Surrogate-model predictions for known or invented materials

We ran ML-r²SCAN on Zn4Au5 [P63/mcm] and found that its ΔEf is -0.19 eV per atom.
We ran ML-r²SCAN+rVV10 on PbCuAg2Se4 [I-4] and found that its ΔEf is -0.14 eV per atom.